# Values estimated by a neural network for known or invented materials (not simulated directly)

ML-r²SCAN+rVV10 predicts that Fm-3m NaBr(100) on P42/mnm RuO2(110) (remark: this method failed a lab check) has a work of separation of 0.58 J/m².
ML-HSE06 hybrid DFT predicts that a magnesium vacancy in Cu6Mg3As4S12 (#146) (remark: further charges may be stable) has a transition level above valence band (0/-1) of 0.08 eV.
ML-DFT (PBEsol) gives NdRhSi (#129) a bulk modulus of 88 GPa.
ML-HSE06 hybrid DFT gives the Na4CaNb2Cu2S9 (101) surface (#4) (from the bulk band edges) an ionization potential of 5.66 eV.
ML-HSE06 hybrid DFT gives interstitial Nb in NaNbN2 (R3) (remark: further charges may be stable) a transition level above valence band (+1/0) of 2.58 eV.
ML-r2SCAN meta-GGA gives the Sc5Rh4Sn (001) surface (#123) a surface energy of 1.15 J/m².
ML-r2SCAN meta-GGA predicts that BaAc2O4 (#122) (remark: without LO-TO splitting) has a highest zone-center phonon frequency of 440 cm⁻¹.
ML-HSE06 hybrid DFT predicts that interstitial Se in GeSeTe (P21/c) (remark: further charges may be stable) has a transition level above valence band (+1/0) of 0.17 eV.